Machine-learning estimates, not calculations

ML-predicted r²SCAN+rVV10 predicts that PdCoO2(0001) (R-3m) on Pd4S(110) (P-42_1c) has a work of separation of 3.83 J/m². ML-predicted r²SCAN+rVV10 predicts that RuO2(101) (P4_2/mnm) on NbAs(001) (I4_1md) has a work of separation of 4.27 J/m². ML-predicted r²SCAN+rVV10 predicts that K(110) on an OsO2(110) substrate (remark: this method has passed no lab check, and failed one on pairs that react) has a work of separation of 1.42 J/m². ML-predicted r²SCAN+rVV10 gives PtGe2(110) (Pnnm) on CdTe(100) (F-43m) (remark: this method failed a lab check: work of separation) a work of separation of 0.51 J/m². ML-predicted r²SCAN+rVV10 gives ZrSi2(021) (Cmcm) on TmTl(110) (Pm-3m) a work of separation of 2.29 J/m². ML-predicted r²SCAN+rVV10 predicts that Co2Si(101) (Pnma) on SiO2(110) (I-42d) (remark: this method failed a lab check: work of separation) has a work of separation of 1.86 J/m². ML-predicted r²SCAN+rVV10 gives LiGa(111) (Fd-3m) on NiSb2(010) (Pnnm) a work of separation of 1.42 J/m². ML-predicted r²SCAN+rVV10 predicts that ThIr5(0001) (P6/mmm) on BaO(100) (Fm-3m) (remark: this method failed a lab check: work of separation) has a work of separation of 1.46 J/m². ML-predicted r²SCAN+rVV10 gives NbP(001) (I4_1md) on SrY2O4(001) (Pnma) (remark: this method failed a lab check: work of separation) a work of separation of 2.32 J/m². ML-predicted r²SCAN+rVV10 predicts that Sr(001) on a Mo2C(101) substrate (remark: this method has passed no lab check, and failed one on pairs that react) has a work of separation of 1.92 J/m². ML-predicted r²SCAN+rVV10 predicts that Nb6C5(021) (C2/m) on Cu(111) (Fm-3m) has a work of separation of 2.79 J/m². ML-predicted r²SCAN+rVV10 gives Ra(110) (Im-3m) on NiGe(101) (Pnma) a work of separation of 1.82 J/m².